La4Rh3Si (space group Pmm2) by ML-r2SCAN → elastic stiffness constant C66 16.5 GPa
intermetallic BaAl18Ga3Ag8 (space group P4/mmm) by ML-r2SCAN → elastic stiffness constant C66 32.8 GPa
PrMnSi2 (space group Cmcm) by ML-r2SCAN → elastic stiffness constant C66 70.6 GPa
BaTb4Bi5 (space group P4/mmm) by ML-r2SCAN → elastic stiffness constant C66 31.1 GPa
Ni3Hg3As6Ir3Pd2 (space group Fmmm) by ML-r2SCAN → elastic stiffness constant C66 35.5 GPa
intermetallic Ga4CuAg3 (space group Pmm2) by ML-r2SCAN → elastic stiffness constant C66 32.9 GPa
ZnFe2(SbO4)2(OH)2 (space group P21/c) by ML-r²SCAN+U → elastic stiffness constant C66 60.9 GPa
C12H10O16Al2 (space group P-1) by ML-r²SCAN+rVV10 → elastic stiffness constant C66 23.9 GPa
CrCo3Te5 (chromium cobalt telluride) (space group I-4m2) by ML-r2SCAN → elastic stiffness constant C66 29.0 GPa
ScIr2GeSn (space group I4mm) by ML-r2SCAN → elastic stiffness constant C66 88.4 GPa
Ti11Si3Ge2 (space group I422) by ML-r2SCAN → elastic stiffness constant C66 103.9 GPa
Ca5Ru4B (space group P4/mmm) by ML-r2SCAN → elastic stiffness constant C66 22.4 GPa
Ti2IrNiPt2Ge2 (space group Cm) by ML-r2SCAN → elastic stiffness constant C66 59.6 GPa
InAsSe (space group P21) by ML-r2SCAN → elastic stiffness constant C66 19.3 GPa
intermetallic In3Al4 (space group C2/m) by ML-r2SCAN → elastic stiffness constant C66 13.3 GPa
Hf5Al2As (space group I4/mcm) by ML-r2SCAN → elastic stiffness constant C66 67.7 GPa
La7GaCu7Pd3Au7 (space group Pm) by ML-r2SCAN → elastic stiffness constant C66 28.2 GPa
Ag5Au6Sb (silver gold antimonide) (space group Immm) by ML-r2SCAN → elastic stiffness constant C66 23.0 GPa
RaLa2O4 (radium lanthanum oxide) (space group Pnma) by ML-r2SCAN → elastic stiffness constant C66 39.6 GPa
GeCo11 (space group I41/amd) by ML-r2SCAN → elastic stiffness constant C66 56.7 GPa
Sr2GaNi2SnAs2 (space group Cm) by ML-r2SCAN → elastic stiffness constant C66 29.8 GPa
intermetallic La5SnRh4 (space group I4/m) by ML-r²SCAN+rVV10 → elastic stiffness constant C66 18.1 GPa
Ni2PdO (nickel palladium oxide) (space group I-4m2) by ML-r2SCAN → elastic stiffness constant C66 61.8 GPa
Sb2O(SO4)2 (space group P41212) by ML-r2SCAN → elastic stiffness constant C66 19.2 GPa